Estimates, from a fitted model

For each compound: ML-estimated volume per atom [Å³/atom]; ML-estimated thermal conductivity [W/(m K)]
RbBa2Nb3O10: 15.0, 1.64
As14 Nd1 Pb1: 23, 1.04
Ca1 Cu3 O12 P4: 12.3, 1.77
Cl2 Cu1 O3 W1 Zn1: 18.7, 1.68
WC4H8Br4: 14.7, 1.56
F1 Mg1 Pb1 S3 Sb1: 22, 0.82
Cs1 Gd1 Te2: 40, 1.10
Cs2 Cu3 O16 Si6: 14.8, 3.52
Fe2 La1 Rh1: 17.7, 8.9
ScH7C6Br4N: 15.8, 1.90
Cu6 O36 Pr4 Ru9: 11.6, 3.12
C5O5N5.99P0.01 (space group P212121): 13.8, 3.85
Mn3 Sb7 Sr3 Tm1: 28, 2.25
Cl1 Mn1 Sb1 Te2 (space group Pnma): 28, 0.92
Eu2 F2 O4 S1: 13.0, 3.01
Bi4B5F27: 13.8, 1.29